1. Ra2BiSbO6 (space group C2/m), neutral bismuth vacancy, bismuth chemical potential at its upper limit: ML-r2SCAN formation energy 3.99 eV
2. ScSb2IrIO10 (space group P1): ML-r2SCAN hole mass 5.9 m_e
3. NbZnAl2 (space group I-4m2): ML-r2SCAN shear modulus 95 GPa
4. Sc2ReAl (space group Fm-3m), Re and Al on each other's sites, charge: 0: ML-r2SCAN energy to exchange two nearby atoms 1.00 eV
5. ZrTaAs2Sb2 (space group P4mm): ML-r2SCAN shear modulus 67 GPa
6. ZnGaAsS (space group R3m), substitutional germanium impurity at the arsenic site, in the growth limit that most favours this defect: ML-r2SCAN with HSE06 band edges (remark: further charges may be stable) formation energy with Fermi level in mid gap 0.32 eV
7. Ba on β-Ga2O3(001): ML-r2SCAN interface energy -3.71 J/m²
8. La5Bi5As3S (space group Cc): ML-r2SCAN plasma frequency 2.84 eV
9. BiSbSe3 (space group P21/c), hydrogen interstitial: an ML model of the study of a defect (r2SCAN+rVV10, against HSE06's band edges) (remark: further charges may be stable) defect's formation energy in mid-gap, under the growth that favours it 1.03 eV
10. glassy silicon gallium magnesium aluminum oxynitride (Si0.56Ga0.22Mg0.12Al0.1O1.498N0.148): ML-r2SCAN+rVV10 (remark: a learned potential made the glass) density 3.04 g/cm³
11. Pb2NpTeO8 (space group P21/c): ML-r2SCAN mean lattice thermal conductivity with one isotope of each element at 300 K by the Boltzmann equation in r2SCAN 2.20 W/(m K)
12. Er2Pd3In (space group P-3m1): ML-r2SCAN, quasi-harmonic to first order mean linear thermal expansion at 300 K by r2SCAN 14.7 10⁻⁶/K
13. Na2ZnB6 (space group P4/mmm), (101) surface: ML-RPBE adsorption energy of N by RPBE -0.47 eV
14. Zn26SnTe27 (space group P3m1): ML-HSE06 predicted band gap 1.42 eV
15. Cs3VCd2GaSe7 (space group C2/c): ML-r2SCAN hole mass 9.0 m_e
16. monolayer MoSe2 on Mo(110): ML-r2SCAN+rVV10 unrelaxed work of separation 1.56 J/m²